Machine-learning estimates, not calculations

At the ML-estimated HSE06 level, substitutional arsenic next to interstitial copper in diamond-cubic Ge (remark: shallow levels aren't counted) shows an E(2+/0) - E_VBM of 0.55 eV.
According to ML-estimated HSE06, Sn on La's site next to a vacancy of La in rhombohedral LaAlO3 in R-3c (remark: shallow levels aren't counted) has an E(−/2−) - E_VBM of 0.74 eV.
At the ML-HSE06 level, aluminum substituting for silicon next to a native oxygen interstitial in quartz (SiO₂) in P3₂21, no. 154 (remark: shallow levels aren't counted) shows an E(2+/+) - E_VBM of 0.24 eV.
According to surrogate HSE06, boron substituting for zirconium next to tantalum substituting for hafnium in HfZrO₄ in Pc, no. 7 (modeled as an ordered alloy) (remark: shallow levels aren't counted) has an E(2−/4−) - E_VBM of 5.27 eV.
According to ML-HSE06, yttrium substituting for gallium next to a native gallium interstitial in wurtzite GaN in P6₃mc, no. 186 (remark: shallow levels aren't counted) has an E(3+/+) - E_VBM of 2.32 eV.
At the ML-HSE06 level, fluorine substituting for tellurium next to interstitial hydrogen in zinc blende CdTe in F-43m, no. 216 (remark: shallow levels aren't counted) shows an E(2+/0) - E_VBM of 0.84 eV.
According to estimated HSE06, interstitial chlorine next to interstitial cobalt in diamond cubic Si in Fd-3m, no. 227 has a pair binding energy (Fermi energy at the conduction band edge, energy cost of separating the pair) of 0.93 eV.
According to estimated r2SCAN, vacancy-mediated lutetium diffusion on the tin sublattice in SnO₂ in P4₂/mnm, no. 136 (rutile, net charge -5) has a migration barrier of 2.89 eV.
At the estimated HSE06 level, Sc on Hf's site next to interstitial N in monoclinic HfO2 in P21/c (remark: shallow levels aren't counted) shows an E(2+/+) - E_VBM of 1.41 eV.
According to surrogate r2SCAN, vacancy-mediated carbon diffusion on the silicon sublattice in NiSi₂ in Fm-3m, no. 225 (fluorite-type) has a migration barrier of 1.72 eV.
At the estimated HSE06 level, copper substituting for titanium next to interstitial lithium in rutile (TiO₂) shows a pair binding energy ((Cu_Ti-Liᵢ)[+] from Cu_Ti[0] + Liᵢ[+], energy cost of separating the pair) of 0.34 eV.
According to ML-predicted HSE06, interstitial nitrogen next to interstitial nitrogen in zircon-type ZrSiO₄ (remark: shallow levels aren't counted) has an E_CBM - E(3−/4−) of 0.68 eV.
At the ML-predicted HSE06 level, arsenic substituting for yttrium next to tin substituting for yttrium in C-type Y₂O₃ (remark: shallow levels aren't counted) shows an E(−/3−) - E_VBM of 4.37 eV.
At the surrogate HSE06 level, boron substituting for carbon next to interstitial vanadium in 4H-SiC in P6₃mc, no. 186 (remark: shallow levels aren't counted) shows an E_CBM - E(+/0) of 1.03 eV.
At the ML-predicted HSE06 level, magnesium substituting for cerium next to interstitial copper in ceria (CeO₂) shows a pair binding energy (Fermi energy at mid-gap, energy cost of separating the pair) of 1.61 eV.
According to ML-HSE06, bismuth hopping between interstitial positions in BAs in F-43m, no. 216 (zinc-blende, singly positive) has a migration barrier of 1.85 eV.